Machine-learning estimates, not calculations

With ML-predicted r2SCAN, we obtain for C_O + V_O complex with charge +2 in Ga2O3 (C2/m) (β-phase) a long-range migration barrier of 2.39 eV. Calculations on a complex of an interstitial C atom and substitutional W on the B site at nearest-neighbour separation in zinc-blende BAs with estimated HSE06 yield a binding energy (positive if they attract) (Fermi level at the conduction band's bottom) of 0.92 eV. Calculations on one Ga atom in place of a host Ge atom directly beside substitutional B on the Ge site in zinc-blende SiGe (F-43m) (an ordered alloy) with surrogate HSE06 yield a binding energy in the neutral charge state of -0.29 eV. With surrogate HSE06, we obtain for a complex of Hf at a La site and S on the O site in hexagonal La2O3 (remark: shallow levels aren't counted) a position of the +7/+5 level above the VBM of 1.04 eV. With ML-HSE06, we obtain for I on the Si site paired with a Si vacancy carrying total charge -1 in Si (Fd-3m) (diamond-cubic) a migration energy of 1.94 eV. With ML-r2SCAN, we obtain for interstitial Br with charge -1 in LaAlO3 (R-3c) (rhombohedral) an activation energy for migration of 1.3 eV. Calculations on interstitial Na diffusion in GaP (F-43m) (zinc-blende, charge +1) with estimated HSE06 yield a migration barrier of 1.06 eV. With ML-HSE06, we obtain for Ni on Hf's site next to a vacancy of Hf in polar orthorhombic HfO2 a binding energy (positive if they attract) (Ni_Hf(-2) + v_Hf(-4) → Ni_Hf–v_Hf(-6)) of -0.7 eV. With estimated HSE06, we obtain for Ga substituting for O and W at a site normally held by Zr on neighbouring sites in monoclinic ZrO2 (P21/c) (remark: shallow levels aren't counted) an energy of the +5/+3 transition above the valence band top of 2.13 eV. Calculations on the O_C substitutional defect and Co substituting for Si on neighbouring sites in 4H-SiC (P63mc) with estimated HSE06 (remark: shallow levels aren't counted) yield a 0/-1 level relative to the VBM of 2.79 eV. With estimated HSE06, we obtain for a nearest-neighbor pair of molybdenum replacing a tin atom and substitutional carbon on the oxygen sublattice in cassiterite (SnO2) a binding energy (positive if they attract) (C_O(0) + Mo_Sn(+1) → C_O–Mo_Sn(+1)) of 1.88 eV. With estimated HSE06, we obtain for a single Mo atom replacing Ti directly beside an empty O lattice site in anatase TiO2 (remark: shallow levels aren't counted) a +4/+3 level, VBM-referenced of 2.72 eV. Calculations on the Ga_Sn-La_Sn pair in romarchite (SnO) with ML-predicted HSE06 yield a neutral complex dissociation energy of 0.82 eV. Calculations on Cl in place of one O atom next to Mg substituting for Zn in wurtzite ZnO with ML-predicted HSE06 yield a complex binding energy, Cl_O(+1) + Mg_Zn(0) → Cl_O–Mg_Zn(+1) of -0.11 eV. With ML-HSE06, we obtain for Sc on Ca's site next to Sc on Ca's site in CaF2 (Fm-3m) a pair binding energy at total charge 0 of 0.84 eV. With ML-estimated r2SCAN, we obtain for interstitial Cu diffusion in Al2O3 (R-3c) (corundum, charge 0) an activation energy for migration of 1.46 eV.